| Compound | Symmetry | Functional | ε″ (interband, 5 eV) |
|---|---|---|---|
| CaPdGe3 | P4332 | ML-r2SCAN | 7.01 |